Task: estimate the ML-r²SCAN result for the interface between ZrB2 and diamond(111).
Answer: interface energy 3.83 J/m2

Q: What does ML-r²SCAN give for Ba3Ca9Cu16Sb8 [C2/m]?
A: The plasma energy ħω_p is 1.92 eV.

Task: estimate the ML-r²SCAN+rVV10 result for monolayer HfS2 on Zr(0001).
Answer: Wad (unrelaxed) 2.89 J/m2

Q: What does ML-r²SCAN give for BeSrS2 [#8]?
A: The average electron effective mass is 0.55 mₑ.

Q: What does ML-HSE06 on a learned potential's paths give for calcium vacancy diffusion in Hf2CaO5 [#12] (ion charge: 2, path: the easiest)?
A: The barrier height for migration is 1.80 eV.

Q: What does ML-r²SCAN with hybrid band edges give for amorphous Ta0.8Zr0.2O2.4 on monolayer WSe2 (remark: a learned potential made the glass; this method failed a lab check)?
A: The ΔEc (barrier for electrons) is 0.36 eV.

Task: estimate the ML-DD-RSH-CAM result for a fluorine vacancy defect (Vac_F) in Ba4N2ClF [#166] (remark: further charges may be stable).
Answer: transition level ε(1+/0) measured from the VBM 1.65 eV

Q: What does ML-HSE06+SOC give for In0.3125Ga0.6875As/GaAs on AlP0.625Sb0.375(001) (remark: this method failed a lab check)?
A: The valence band step from the second layer to the first layer is 0.02 eV.

Task: estimate the ML-HSE result for amorphous Ga69Ge26S5 (remark: a learned potential made the glass).
Answer: predicted electronic band gap ignoring tail states 1.79 eV

Task: estimate the ML-r²SCAN+rVV10 result for Pm-3m LiTl(110) deposited on C2/m NbTe2(20-1) (remark: this method failed a lab check).
Answer: ideal work of separation 0.84 J/m2

Task: estimate the ML-r²SCAN+rVV10 result for LaCo2As3 [Amm2].
Answer: predicted bandgap 0.00 eV

Q: What does ML-r²SCAN give for the interface between Sn and AlSb(001)?
A: The interface energy is 0.32 J/m2.

Q: What does ML-HSE06+SOC give for InxGa1−xAs (x = 0.4375)/CdxMg1−xSe (x = 0.6875), coherently strained to (001)-oriented In0.8125Ga0.1875P (remark: this method failed a lab check)?
A: The valence band step from the second layer to the first layer is 1.00 eV.

Task: estimate the ML-r²SCAN+rVV10 with HSE06 band edges result for Pnma BaH2(001) on P3121 Te(10-10).
Answer: valence band step from the substrate to the film -1.22 eV

Q: What does ML-r²SCAN with HSE06 band edges give for LaZn5 on GaN(10-10) (remark: this method failed a lab check)?
A: The electron barrier height is 0.96 eV.

Q: What does ML-G0W0 with spin-orbit coupling give for Al3Hg6Bi2SbTe6 [#157]?
A: The predicted bandgap is 0.34 eV.